ML-r2SCAN predicts that monoclinic Na15SrIn4O9F11 [No. 6] has an electronic dielectric permittivity εel (r2SCAN meta-GGA) of 2.68.

ML-r2SCAN predicts that Hg3BeTe4 [R3m] has a shear modulus μ of 17.1 GPa.

ML-r2SCAN+rVV10 gives 2L-ZnIn2Se4 (remark: this method failed a lab check) an energy per unit area required to separate the layers of 0.340 J m-2.

ML-r2SCAN predicts that amorphous SiO2/HfO2 with an oxide layer of 75% Rb and 25% Dy (remark: a learned potential made the glass; this method failed a lab check; the HfO2 is largely crystalline) has a threshold voltage shift of -1.717 V.

ML-r2SCAN+rVV10 predicts that the tungsten disilicide (110)/Cu3Au(111) interface (remark: this method failed a lab check) has a reversible work per unit area to separate the interface into two free surfaces of 3.08 J m-2.

ML-r2SCAN+rVV10 with HSE06 band edges gives the nickel disilicide (110)–1L-MoTe2 interface (remark: this method failed a lab check) an electron injection barrier of 0.81 eV.

ML-r2SCAN predicts that a-HfO2 with a Ta3Ti metal gate (remark: a learned potential made the glass; this method failed a lab check) has an effective work function (EWF) of 3.67 eV.

ML-r2SCAN with HSE06 band edges predicts that a hydrogen interstitial defect (H_i) in rhombohedral Sr3(PO4)2 [No. 166] (at the chemical potential limit most favorable to the defect) (remark: further charges may be stable) has a formation energy (EF = Eg/2) of 1.81 eV.

ML-r2SCAN gives ruthenium containing dissolved boron at 450 kelvin an intergranular segregation free energy of -1.70 eV.

ML-r2SCAN predicts that tetragonal Cs2NaBe3B3O9 [No. 113] has a shear modulus μ of 38.6 GPa.

ML-r2SCAN gives Ca5AgO6 [C2/m] a hole effective mass of 6.8 mₑ.

ML-r2SCAN, quasi-harmonic to first order predicts that rhombohedral HfCo3B2 [No. 166] has a mean linear thermal expansion coefficient at 300 K from r2SCAN of 7.4 10⁻⁶/K.

ML-r2SCAN+rVV10 with HSE06 band edges predicts that monolayer BiOBr on Ta(111) (remark: this method failed a lab check) has an electron injection barrier of -0.71 eV.

ML-r2SCAN and r2SCAN+rVV10 predicts that triclinic Sr7MnO2F12 [No. 2] has an ε∞ of 2.38.

ML-r2SCAN+rVV10 with HSE06 band edges predicts that Fd-3m LuIr2(111) on F-43m InP(111)B (remark: this method failed a lab check) has an electron injection barrier of 0.36 eV.

ML-PBEsol predicts that Mo4IrPd6 [P4/mmm] has a shear modulus μ of 118 GPa.

ML-r2SCAN gives Ba22ZrH36F12 [I-4] an estimated Eg of 2.94 eV.

ML-r2SCAN gives the a-SiO2/a-HfO2 interface with Ti–La oxide interlayer (cation ratio 75:25) (remark: a learned potential made the glass; this method failed a lab check; the HfO2 is largely crystalline) a threshold voltage shift of -0.219 V.

an ML model of the study of adsorption in HSE06 (starting from r2SCAN's structures) predicts that a (110) slab of orthorhombic CdTi2O5 [No. 63] has a H adsorption energy (HSE06) of 0.24 eV.

ML-r2SCAN and HSE06 predicts that trigonal Sr5Cd3Cu2Pd4O17 [No. 150] has an ε∞ of 5.17.

ML-r2SCAN with HSE06's shift gives a-Cu19Ag11Te21Se49 (remark: a learned potential made the glass; this method failed a lab check) an estimated E_Tauc of 0.76 eV.

ML-DD-r2SCANH with spin-orbit coupling predicts that tetragonal AgGaI4 [No. 112] has an estimated Eg of 3.80 eV.

ML-r2SCAN gives a (20-1) slab of monoclinic Si2O3(SO3) [No. 12] (from the bulk band edges) an E_vac − E_VBM of 8.30 eV.

ML-r2SCAN gives rhombohedral Sr2Pd2Cu15 [No. 166] a heat of formation of -0.07 eV per atom.

ML-r2SCAN+rVV10 gives a-Si0.77Y0.19Zr0.04O0.487N0.945 (remark: a learned potential made the glass) a material density of 3.54 g cm⁻³.

ML-r2SCAN+rVV10 predicts that monolayer h-BN on In(101) has a work of adhesion W_adh for rigid separation of 0.30 J m-2.

ML-r2SCAN gives a (110) slab of cubic Ac2MgHg [No. 225] a r²SCAN ΔE_ads(F) of -2.89 eV.

ML-r2SCAN+rVV10 with HSE06 band edges predicts that monolayer BiOI on Sb(01-12) (remark: this method failed a lab check) has an electron injection barrier of -0.31 eV.

ML-r2SCAN gives orthorhombic Sc5In9Ag4Pt14 [No. 51] a shear modulus μ of 46.0 GPa.

ML-r2SCAN+U gives a (110) slab of monoclinic CuAu2InO6 [No. 15] (from the bulk band edges) an E_vac − E_VBM of 6.77 eV.

ML-r2SCAN+rVV10 gives bilayer BiAsS4 (remark: this method failed a lab check) an energy per unit area required to separate the layers of 0.248 J m-2.

ML-HSE06 predicts that a hydrogen interstitial defect (H_i) in monoclinic CsTl3Se2 [No. 12] (remark: further charges may be stable) has a charge-state transition level (-/0) referenced to the VBM of 0.81 eV.